{"formula": "amorphous S74Ta20Mg6 oxynitride with 34% N", "xc": "ML-DFT-r2SCAN", "remark": "a learned potential made the glass", "predicted gap with tail states [eV]": 2.28}
{"formula": "Sc21.3La12.1Mg8.3O58.3 glass", "xc": "ML-DFT-HSE06", "remark": "a learned potential made the glass", "predicted gap with tail states [eV]": 4.92}
{"formula": "arsenic-selenium-sulfur glass (41 at.% As, 14 at.% Se and 45 at.% S)", "xc": "ML-r²SCAN+D3", "remark": "a learned potential made the glass", "predicted gap without tail states [eV]": 1.95}
{"formula": "glassy TiO2-doped SiO2 (2 mol% TiO2)", "xc": "ML-DFT-HSE06", "remark": "a learned potential made the glass", "predicted gap with tail states [eV]": 5.95}
{"formula": "Ta17.1Mg13.3Si4.5O65.1 glass", "xc": "ML-DFT-HSE06", "remark": "a learned potential made the glass", "predicted gap with tail states [eV]": 4.96}
{"formula": "amorphous Ge38Al31Y22Ta9 oxide", "xc": "ML-DFT-HSE06", "remark": "a learned potential made the glass", "predicted gap with tail states [eV]": 5.01}
{"formula": "gallium-arsenic-tellurium-selenium glass (15 at.% Ga, 31 at.% As, 49 at.% Te and 5 at.% Se)", "xc": "ML-r²SCAN+D3", "remark": "a learned potential made the glass", "predicted gap without tail states [eV]": 1.09}
{"formula": "silicon-arsenic-antimony-sulfur glass (14 at.% Si, 10 at.% As, 21 at.% Sb and 55 at.% S)", "xc": "ML-r²SCAN+D3", "remark": "a learned potential made the glass", "predicted gap without tail states [eV]": 2.02}
{"formula": "Ta18.2Si14.3O54N13.5 glass", "xc": "ML-DFT-HSE06", "remark": "a learned potential made the glass", "predicted gap with tail states [eV]": 3.56}
{"formula": "Al20.4Si10.4Ta7.7O43.7N17.9 glass", "xc": "ML-DFT-HSE06", "remark": "a learned potential made the glass", "predicted gap with tail states [eV]": 3.79}
{"formula": "Ga31.1Ti5.8Al1.9O61.2 glass", "xc": "ML-DFT-r2SCAN", "remark": "a learned potential made the glass", "predicted gap with tail states [eV]": 3.23}
{"formula": "silicon-arsenic-antimony-tellurium glass (11 at.% Si, 20 at.% As, 26 at.% Sb and 43 at.% Te)", "xc": "ML-DFT-HSE06", "remark": "a learned potential made the glass", "predicted gap without tail states [eV]": 1.42}